Surrogate-model predictions

surrogate HSE06 run on zinc-blende ZnS, Ni at an interstitial site immediately neighbouring the Ga-on-S substitution finished: binding energy of the neutral pair = 0.96 eV
estimated HSE06 run on wurtzite ZnO, Ga replacing a Zn atom beside a C_Zn substitution (remark: shallow levels aren't counted) finished: +3/+1 level relative to the VBM = 1.82 eV
ML-HSE06 run on beta-SiC, nearest-neighbour pair of a single Co interstitial and the Cl-on-C substitution finished: binding energy of the complex formed via Cl_C(+2) + Co_i(+1) → Cl_C–Co_i(+3) = -0.95 eV
ML-predicted HSE06 run on alpha-GaN, Ag on Ga's site next to Ca on Ga's site finished: binding energy (positive if they attract) (Fermi level at the conduction band's bottom) = -0.83 eV
ML-estimated HSE06 run on GeO2, Se_O-V_O pair, q = +2, α-quartz finished: migration barrier = 2.99 eV
estimated r2SCAN run on GaAs in F-43m, +3 state of Cl_As bound to a nearest-neighbour As vacancy, zinc-blende finished: migration barrier = 2.43 eV
ML-estimated HSE06 run on corundum (Al2O3), Ga_Al substitution next to an extra, interstitial Mn atom (remark: shallow levels aren't counted) finished: energy of the 0/-1 transition above the valence band top = 6.69 eV
ML-estimated HSE06 run on monoclinic HfO2, Nb_Hf-P_Hf pair (remark: shallow levels aren't counted) finished: transition level above valence band (-2/-4) = 5.2 eV
estimated HSE06 run on bulk hexagonal BN, C atom at an interstitial site beside Ca replacing a B atom finished: energy gain upon Ca_B(-1) + C_i(-2) → Ca_B–C_i(-3) = -0.17 eV
ML-estimated HSE06 run on silicon, substitutional Al on the Si site directly beside the Mg-on-Si substitution finished: binding energy of the neutral pair = 1.33 eV
estimated HSE06 run on monoclinic ZrO2 in P21/c, nearest-neighbor pair of an extra, interstitial O atom and Sn replacing a Zr atom (remark: shallow levels aren't counted) finished: transition level above valence band (-2/-4) = 4.33 eV
ML-predicted HSE06 run on wurtzite AlN, V_N-Na_i pair finished: charge-conserving binding energy for v_N(+3) + Na_i(+1) → v_N–Na_i(+4) = -1.25 eV